Calculated results with some random noise added

approximate r2SCAN gives diffusion of the La(Ge)-Va(Ge) complex in GeO2 (P42/mnm) (rutile, net charge -5) a migration barrier (along [0 0 1]) of 2.74 eV. approximate HSE06 predicts that As replacing Si adjacent to S replacing C (As(Si)–S(C)) in 4H-CSi (P63mc) has a binding energy (positive if they attract) (between neutral defects) of 1.26 eV. approximate HSE06 predicts that Ca on Al's site next to La on Al's site in alpha-Al2O3 (R-3c) (remark: the host may rearrange around Ca_Al–La_Al(+1)) has a transition level above valence band (+1/0) of 0.51 eV. approximate HSE06 predicts that substitutional As adjacent to N at an interstitial site (As(Si)–N(i)) in Si-I has a binding energy (positive if they attract) (between neutral defects) of 1.1 eV. approximate HSE06 predicts that Al on In's site next to Zr on In's site in bixbyite In2O3 (Ia-3) has a binding energy (positive if they attract) (Al_In(0) + Zr_In(+1) → Al_In–Zr_In(+1)) of 0.31 eV. approximate HSE06 predicts that La interstitial migration in OSn (P4/nmm) (tetragonal, triply positive) (remark: In r2SCAN a form with the displaced host atom further from the guest, or the host further rearranged, lies up to 0.3 eV below the lowest compact form) has a migration barrier (within the (0 0 1) plane) of 1.92 eV. approximate HSE06 predicts that Ag interstitial migration in Ge (Fd-3m) (diamond-cubic, singly positive) has a migration barrier (in all three dimensions) of 0.46 eV. approximate r2SCAN gives F interstitial migration in W (Im-3m) (bcc) a migration barrier (in all three dimensions) of 0.05 eV. approximate HSE06 gives C replacing Si adjacent to a native O interstitial (C(Si)–O(i)) in α-quartz O2Si (remark: C_Si–O_i(-2) is lower with its parts further apart) a transition level above valence band (0/-2) of 4.42 eV. approximate HSE06 predicts that N on O's site next to N on O's site in MgO (Fm-3m) has a transition level above valence band (-1/-2) of 3.21 eV. approximate HSE06 predicts that Al replacing Ti adjacent to a vacant O site (Al(Ti)–Va(O)) in anatase (O2Ti) has a transition level above valence band (+2/+1) of 1.13 eV. approximate HSE06 gives Ca on Al's site next to Y on Al's site in wurtzite AlN (P63mc) a binding energy (positive if they attract) (Fermi level at the conduction band's bottom) of -0.16 eV.